Surrogate-model predictions

Within surrogate HSE06, a substitutional Au dopant next to the K interstitial in silicon-I is found to have an E_b for neutral defects (> 0 is attractive) of 1.17 eV.

Within ML-estimated HSE06, Bi on Si's site next to interstitial Mn in 4H-SiC (P63mc) is found to have an E_b for Bi_Si (q = 0) + Mnᵢ (q = 0) ⇌ (Bi_Si–Mnᵢ) (q = 0) (> 0 is attractive) of 1.01 eV.

A B atom occupying a Hf lattice site next to the Cu interstitial in monoclinic hafnia was studied in ML-predicted HSE06 (remark: shallow levels aren't counted), where its (−2/−3) thermodynamic transition level above the valence band edge equals 5.59 eV.

Within ML-predicted HSE06, Si on N's site next to interstitial Na in wurtzite GaN (P63mc) (remark: shallow levels aren't counted) is found to have a (+2/+1) thermodynamic transition level above the valence band edge of 0.76 eV.

An As atom occupying an In lattice site next to a Zn atom occupying an In lattice site in zinc-blende indium(III) phosphide (F4̄3m) was studied in surrogate HSE06 (remark: shallow levels aren't counted), where its (+1/0) thermodynamic transition level above the valence band edge equals 0.89 eV.

V_Zr-mediated Mg_Zr diffusion in zirconium dioxide (P4₂/nmc) (tetragonal, q = -6) was studied in ML-predicted r2SCAN, where its migration barrier equals 2.63 eV.

Within ML-estimated HSE06, a Ti atom occupying a La lattice site next to a Ti atom occupying a La lattice site in hexagonal lanthana (remark: shallow levels aren't counted) is found to have a (0/−1) thermodynamic transition level above the valence band edge of 4.42 eV.

Interstitial Cr diffusion in stannous oxide (P4/nmm) (tetragonal, q = +1) was studied in estimated HSE06, where its migration barrier equals 0.63 eV.

Within surrogate HSE06, a Si atom occupying an Al lattice site next to the N interstitial in θ-aluminum oxide (C2/m) is found to have an E_b for Si_Al (q = +1) + Nᵢ (q = +1) ⇌ (Si_Al–Nᵢ) (q = +2) (> 0 is attractive) of -0.58 eV.

A C atom occupying an In lattice site next to a P atom occupying an In lattice site in bixbyite indium(III) oxide was studied in ML-estimated HSE06, where its E_b for C_In (q = +2) + P_In (q = +2) ⇌ (C_In–P_In) (q = +4) (> 0 is attractive) equals 0.48 eV.

Within surrogate HSE06, Hf on Al's site next to Re on Al's site in wurtzite AlN (P63mc) is found to have an E_b for neutral defects (> 0 is attractive) of 1.5 eV.

Within ML-HSE06, a Lu atom occupying a Zr lattice site next to an O antisite on the Hf site in ordered Hf₀.₅Zr₀.₅O₂ (Pc) (an ordered alloy) is found to have an E_b for Lu_Zr (q = -1) + O_Hf (q = -2) ⇌ (Lu_Zr–O_Hf) (q = -3) (> 0 is attractive) of 0.33 eV.

Within surrogate HSE06, a Si atom occupying a Ge lattice site next to the Cu interstitial in quartz-type germania is found to have an E_b for Si_Ge (q = 0) + Cuᵢ (q = +1) ⇌ (Si_Ge–Cuᵢ) (q = +1) (> 0 is attractive) of 0.03 eV.

The C interstitial next to the O interstitial in beta-silicon nitride was studied in surrogate HSE06, where its E_b for Fermi energy at the conduction band edge (> 0 is attractive) equals -0.89 eV.

Within surrogate HSE06, Hf on Si's site next to Sc on Si's site in α-quartz SiO2 (P3221) is found to have an E_b for Hf_Si (q = 0) + Sc_Si (q = +1) ⇌ (Hf_Si–Sc_Si) (q = +1) (> 0 is attractive) of 0.67 eV.

Within ML-HSE06, an In atom occupying a Ga lattice site next to the Cu interstitial in beta-gallium(III) oxide (C2/m) is found to have an E_b for neutral defects (> 0 is attractive) of 0.04 eV.